Estimates, from a fitted model

Each compound, then its ML-estimated high-frequency dielectric constant
FeCuMo3O8: 7.2
Br8Ca3Cs2: 2.72
O7F5: 2.76
YPO3: 3.29
PrSbS4: 7.1
Ti4MnPd3O12: 7.1
Pb0.8Ba0.2S: 11.2
Al0.26In0.74N: 5.8
Pt0.097Zr0.873Se2: 11.2
Sc3MnGaPb2S9: 7.6
CaV2H8S10 (P-1, triclinic): 4.84
K3Ca6La2As7: 7.2
Rb2LiCl3: 2.36
AlS (aluminium monosulfide): 5.9
Cs12HPb3NO12: 3.36
NaBeN: 3.58
DyNbS4: 8.6
RbAl11O17: 2.78
Pb1.83Mg0.1Nb1.9O6.39 (Fd-3m, cubic): 5.9
CaZn4Ni6Au2F28: 2.31
NaGaS2: 4.25
Ba2CdO3: 4.27
La6Hg6S5O18: 4.44
EuSbO4: 4.10
Dy2O2(SO4) (dysprosium oxysulfate): 3.37
Gd3Mn2Nb3Mo3O20: 5.6
Cu2ZnSnS1.7Se2.3 (I-4, tetragonal): 8.2
Ni2P2Se7: 9.2
Sr2Mg2Cr12O22: 4.58
Co2O3: 8.2
Al0.64In0.36N: 4.79
NiAs2S4: 8.5